Machine-learning estimates, not calculations

Fm-3m HoN(100) on Fd-3m Ge(111) | ML-r2SCAN+rVV10 | work of separation: 1.27 J m⁻²
tetragonal W5Si3(110)/cubic Rb2PtCl6(110) interface | ML-r2SCAN+rVV10 (remark: this method failed a lab check: work of separation) | work of separation: 1.12 J m⁻²
Fd-3m Ge(111) on Pnma SrY2O4(100) | ML-r2SCAN+rVV10 | work of separation: 0.92 J m⁻²
Fm-3m Rb2S(111) on Pn-3m SiC2N4(111) | ML-r2SCAN+rVV10 | work of separation: 1.07 J m⁻²
monoclinic CuAl(001)/rhombohedral LiCoO2(10-14) interface | ML-r2SCAN+rVV10 (remark: this method failed a lab check: work of separation) | work of separation: 2.78 J m⁻²
δ-NbN(100)/tetragonal BaAu2O4(101) interface | ML-r2SCAN+rVV10 (remark: this method failed a lab check: work of separation) | work of separation: 1.3 J m⁻²
Hf(0001) deposited on scheelite-structured CaWO4(112) | ML-r2SCAN+rVV10 (remark: this method failed a lab check: a work of adhesion's change between two substrates) | work of separation: 1.96 J m⁻²
Ca(111) on NbN(110) (rock salt structure) | ML-r2SCAN+rVV10 (remark: this method has passed no lab check, and failed one on pairs that react) | work of separation: 2.93 J m⁻²